Every entry in this file is a machine-learned estimate of what the listed functional would return, not a calculated or measured result. Some random noise has been added.

Entry for an interface holding 10.4 atoms/nm² of hydrogen between strontium(001) and zirconium carbide (001) (remark: this method has passed no lab check, and failed one on pairs that react): surrogate r²SCAN+rVV10 relaxed film-substrate work of separation = 1.0 J/m².
Result for a lithium atom occupying a boron lattice site complexed with a calcium atom occupying a boron lattice site in cubic BN (boron nitride) (F$\bar{4}$3m), surrogate HSE06 level, pair binding energy (neutral defects, > 0 is attractive): 0.5 eV.
If you need the relaxed separation energy per unit area for an overlayer of nickel(111) on lithium tantalate (112̄0) with carbon impurities at 6.2e14 cm⁻² at the buried interface (remark: not checked against measurements), surrogate r²SCAN gives 0.70 J/m².
Surrogate HSE06 | N in an interstitial position paired with Pd in an interstitial position in germanium | association energy (energy released on pairing) for neutral pair from neutral constituents | 1.5 eV
Density functional theory with surrogate r²SCAN+rVV10 puts the work of separation (relaxed, with the impurity staying on whichever surface gives the lower energy) for the tin(100)/ε-TaN-type tantalum nitride (112̄0) junction incorporating 0.58 ML of boron (remark: this method has passed no lab check, and failed one on pairs that react) at 1.4 J/m².
Based on surrogate HSE06, the interstitial binding energy (relative to the existing neutral cluster and a distant neutral interstitial, positive if bound) for the ruthenium interstitial trapped by a vacancy decorated with one P on adjacent substitutional sites in diamond-cubic germanium (Fd3̄m) is estimated at 4.1 eV.
Evaluating the binding energy (positive if they attract) (between neutral defects) for substitutional Br on the Ge site complexed with substitutional Sr on the Si site in zincblende Si$_{0.5}$Ge$_{0.5}$ (alloy in an ordered configuration) with surrogate HSE06 gives about 3.9 eV.
[surrogate HSE06] The binding energy Eb for neutral defects (positive = bound) for the Cl_O–Va_O pair in baddeleyite (zirconium oxide) is 0.13 eV.
For reference, the surrogate HSE06 binding energy (positive if they attract) (between neutral defects) for a chlorine interstitial next to a phosphorus-on-titanium substitution in anatase TiO2 (I41/amd, tetragonal) is about 2.85 eV.
For La on Ge's site next to interstitial Na in diamond-cubic Ge (Fd-3m), surrogate HSE06 gives the binding energy E_b (neutral defects, isolated defects minus complex) as 1.49 eV.
